Approximate values from a learned model for possibly hypothetical materials (not first-principles results)

When Ba2CdIn3CuAu4S8 (space group R3) is calculated with ML-r2SCAN, the electronic contribution to the dielectric constant is 7.0.
When amorphous Zn36Ga29Zr29In6 oxide is calculated with ML-r2SCAN (remark: a learned potential made the glass), the static relative permittivity εr is 16.